All results below come from a machine-learned surrogate that estimates what the named method would give; none is a calculation or measurement. Some random noise has been added.

For reference, the surrogate r2SCAN interfacial dopant segregation energy for one Ru atom in an interstitial position at an interface site in the amorphous Y2O3/Si(001) stack (remark: an idealized interface; a learned potential made the glass) is 0.04 eV.
Our surrogate HSE06 estimate of the pairwise binding energy for Ru on the N sublattice and an empty Si lattice site in adjacent positions in the orthorhombic Si2N2O lattice (remark: all defects neutral) is 6.61 eV.
As for orthorhombic Si2N2O containing P at a site normally held by Si and the F_O substitutional defect as nearest neighbours, the pair binding energy (energy of the isolated neutral defects minus that of the neutral pair) with surrogate HSE06 comes out at 1.3 eV.
In this work, the interfacial work of separation (both surfaces relaxed, impurity retained by the one that binds it more strongly) for Ag(111) bonded to W5Si3-type Mo5Si3(101) with H at 3/4 monolayer coverage in between (remark: not checked against measurements) at the surrogate r2SCAN level is about 1.1 J/m2.
We report the surrogate HSE06 neutral-interstitial binding energy for the Fe interstitial trapped by a vacant site bordered by four As in substitutional positions in Si as 1.64 eV.
Checked the surrogate HSE06 binding energy (neutral pair relative to its separate neutral parts, positive if bound) for monolayer MoTe2 with C at a site normally held by Mo sitting right next to the W adatom and got 3.10 eV.
What does surrogate HSE06 give for the incremental interstitial binding energy of a single Mn interstitial bound to a vacancy whose nearest neighbours include four B in Si (remark: all defects neutral)? about 2.42 eV.
The entry for P substituting for Si placed at the Nb-on-SiGe(110) interface (remark: an idealized interface) records the surrogate r2SCAN dopant segregation energy (best interface site relative to the semiconductor interior, negative if the interface is preferred) as -1.68 eV.
Method: surrogate r2SCAN; property: segregation energy per dopant atom; structure: an extra Cr atom between lattice sites placed at the V3Ge-on-Si(110) interface (remark: an idealized interface); value: -2.3 eV.
In the case of an extra Na atom between lattice sites in the interfacial region of amorphous Lu0.8Ti0.2O1.6/Si(001) (remark: an idealized interface; a learned potential made the glass), the segregation energy from surrogate r2SCAN is -2.80 eV.
Here the pair dissociation energy (energy needed to split the neutral pair into isolated neutral defects) for the Cr interstitial next to the Ge-on-B substitution in BAs is given by surrogate HSE06 as -0.26 eV.
The pairing energy (isolated neutral defects minus neutral pair, positive if bound) that surrogate HSE06 assigns to In0.5Ga0.5As, with In and Ga in alternate (001) planes (the real alloy is mostly random) containing Hf substituting for In and Pd at a site normally held by Ga as nearest neighbours is about 0.7 eV.
Turning to substitutional Re on the Ge site with B at an interstitial site as its nearest neighbour in Ge (Fd-3m), the surrogate HSE06 binding energy (energy released when two neutral defects form a neutral pair) amounts to 2.60 eV.
For a film of Sn(100) on tugarinovite-type MoO2(010) with 12.1 atoms/nm² of Cl at the interface (remark: not checked against measurements), the surrogate r2SCAN work of separation (relaxed separated slabs minus the joined interface, per unit area, with the impurity on its preferred side) is about 0.4 J/m².
Modelling one H atom adsorbed on the sheet adjacent to F substituting for S in monolayer WS2 with surrogate HSE06, one finds that the pairing energy (isolated neutral defects minus neutral pair, positive if bound) is about 1.66 eV.
According to surrogate HSE06, the binding energy of the added interstitial for a single Cu interstitial added to the MgV complex in Si (remark: all defects neutral) equals 2.9 eV.
Next is the nearest-neighbour configuration of an extra N atom between lattice sites and substitutional Se on the O site in rutile SnO2, where surrogate HSE06 puts the association energy (energy released on pairing, with all species neutral) at about 0.8 eV.
